Calculated results with some random noise added

| formula | case | method | defect-pair binding energy for Y_Hf(-1) + H_i(+1) → Y_Hf–H_i(0) [eV] |
|---|---|---|---|
| polar orthorhombic HfO2 | Y on Hf's site next to interstitial H | approximate HSE06 | 0.12 |